1. Ga2VO3(PO4) (No. 8): ML-HSE06 high-frequency dielectric constant 3.50
2. C17H17ClN2O3 (No. 2): ML-r2SCAN and r2SCAN+rVV10 static dielectric constant ε_0 4.01
3. PaVSiO7 (No. 198): ML-r2SCAN average linear thermal expansion coefficient at 300 K 2.8 ×10⁻⁶ K⁻¹
4. amorphous Si0.6Ti0.31La0.09O1.955: ML-r2SCAN (remark: a learned potential made the glass) per-atom formation energy -3.03 eV atom⁻¹
5. manganese (No. 194), In as a dilute alloying solute: ML-r2SCAN solution energy relative to the elemental solute 0.02 eV
6. CeZr5C3N3 (No. 11): ML-r2SCAN formation energy from the elements -1.45 eV atom⁻¹
7. CaTiO3/K0.5Ag0.5Ta0.25Nb0.75O3 on CaTiO3(001): an ML model of a dielectric-dependent hybrid+SOC (remark: this method failed a lab check) electron barrier from CaTiO3 into K0.5Ag0.5Ta0.25Nb0.75O3 -0.81 eV
8. HgRe2O8 (No. 147): ML-r2SCAN+rVV10 predicted E_gap 3.43 eV
9. ordered AgAlTe1.5Se0.5 (No. 5), Ti dopant on an Al site (TiAl): ML-r2SCAN+rVV10 with HSE06 band edges (remark: further charges may be stable) (−/0) acceptor level above the valence band 1.63 eV
10. SrRuSbO6 (No. 149): ML-HSE06 high-frequency dielectric constant 4.26
11. Mg(0001)/SiO2(110) (rutile type): ML-r2SCAN+rVV10 (remark: this method failed a lab check) work of separation 1.05 J/m^2
12. Zn3Mn3(PO4)4 (001) surface (No. 14): ML-r2SCAN+U ionisation energy 6.34 eV
13. SrAgGaF6 (No. 163): ML-r2SCAN shear modulus μ 15.0 GPa
14. V2AlC/diamond(110) contact: ML-r2SCAN specific interface energy γ_i 2.45 J/m^2
15. GeBrF (No. 1): ML-r2SCAN+rVV10 electron effective mass 0.85 m_0
16. CaTaNbO6 (10-12) surface (No. 163): ML-r2SCAN ionisation energy 7.33 eV
17. ZrB2(10-11) [P6/mmm]/MgSiAs2(100) [I-42d]: ML-r2SCAN+rVV10 (remark: this method failed a lab check) work of separation 2.00 J/m^2
18. ZrTa3C4 (Fddd): ML-r2SCAN shear modulus μ 222 GPa
19. Ba2Cd8Ni3Ge6 (No. 63): ML-r2SCAN bulk modulus K 68 GPa
20. LiPdIn4 (110) surface (No. 140): ML-r2SCAN γ_surf 0.65 J/m^2
21. La3Fe16Ir3 (P6/mmm), La and Fe on each other's sites, charge: 0: ML-r2SCAN energy cost of swapping two nearby atoms 2.47 eV
22. MgNiCo5O12 (No. 1): ML-HSE06 high-frequency dielectric constant 6.91
23. Cu3Rh3Se8 (No. 166): ML-r2SCAN formation energy from the elements -0.39 eV atom⁻¹
24. Pt3Sn on β-Ga2O3(-201): ML-r2SCAN specific interface energy γ_i 1.33 J/m^2